Estimated by a model fitted to DFT

Task: estimate the surrogate r2SCAN result for interstitial vanadium diffusion in monoclinic HfO₂ (+3 charge state).
Answer: migration barrier 2.55 eV

Q: What does estimated HSE06 give for Ba substituting for Ge and a single C interstitial side by side in SiGe, ordered as zinc blende (the real alloy is random)?
A: The binding energy, neutral complex from neutral partners is 1.38 eV.

Task: estimate the ML-estimated HSE06 result for a single Si atom replacing In paired with the Sr_In substitutional defect at nearest-neighbour distance in bixbyite In2O3 (remark: shallow levels aren't counted).
Answer: energy of the +1/0 transition above the valence band top 0.68 eV

Task: estimate the ML-predicted HSE06 result for the nearest-neighbour pair of Sn occupying one B site and an interstitial O atom in h-BN (space group P63/mmc) (remark: shallow levels aren't counted).
Answer: transition level for +1/-1 relative to the VBM 1.68 eV